Surrogate-model predictions

crystal & system & method & remark & (+1/0) thermodynamic transition level above the valence band edge [eV] \\
\hline
wurtzite GaN & Fe in an interstitial position neighboring a substitutional Mg impurity at the Ga site & ML-HSE06 & shallow levels aren't counted & 1.47 \\